Surrogate-model predictions

- rutile-type IrO₂(110) on top of orthorhombic YGe₃(010): ML-predicted r²SCAN+rVV10 work of separation (WoS) 3.8 J/m²
- fcc Cu(100) on top of CuAu-type NbIr(101): ML-predicted r²SCAN+rVV10 work of separation (WoS) 3.9 J/m²
- P63/mmc Nb2AlC(0001) on Cmcm HfTe5(021): ML-predicted r²SCAN+rVV10 work of separation (WoS) 2.7 J/m²
- Pnma HfSi(001) on P-3m1 Ti2O(0001): ML-predicted r²SCAN+rVV10 work of separation (WoS) 3.9 J/m²
- cubic LaPt₂(111) on top of cubic CoAl(100): ML-predicted r²SCAN+rVV10 work of separation (WoS) 4.1 J/m²
- tetragonal Pd₄S(110) on top of hexagonal Cr₂AlC(0001): ML-predicted r²SCAN+rVV10 work of separation (WoS) 4.8 J/m²
- hexagonal NiAs(10-11) on top of trigonal NiTe₂(0001): ML-predicted r²SCAN+rVV10 work of separation (WoS) 1.3 J/m²
- I4/mmm TaNi2(112) on Fm-3m PmPo(100): ML-predicted r²SCAN+rVV10 work of separation (WoS) 2.5 J/m²
- Cu3Au(111) on WSi2(001) (molybdenum disilicide structure): ML-predicted r²SCAN+rVV10 (remark: this method has passed no lab check, and failed one on pairs that react) interfacial cleavage energy 3 J/m²
- β-Ta₂N(11-2-1) on top of hexagonal PdTe(10-10): ML-predicted r²SCAN+rVV10 work of separation (WoS) 2.3 J/m²
- cubic Xe(111) on top of hexagonal MoS₂(0001): ML-predicted r²SCAN+rVV10 work of separation (WoS) 0.2 J/m²
- monoclinic As₂Te₃(201) on top of tetragonal SnO₂(100): ML-predicted r²SCAN+rVV10 work of separation (WoS) 0.3 J/m²
- tetragonal CdGeAs₂(100) on top of cubic ZnTe(110): ML-predicted r²SCAN+rVV10 work of separation (WoS) 0.4 J/m²
- cubic TbHg(110) on top of cubic YbHg(111): ML-predicted r²SCAN+rVV10 work of separation (WoS) 1.9 J/m²
- P63/mmc Ti2GaC(0001) on P63/mcm Hf5Ge3(10-10): ML-predicted r²SCAN+rVV10 work of separation (WoS) 4.2 J/m²
- Imm2 Cu2SnTe3(101) on P63/mmc Mg(0001): ML-predicted r²SCAN+rVV10 work of separation (WoS) 0.9 J/m²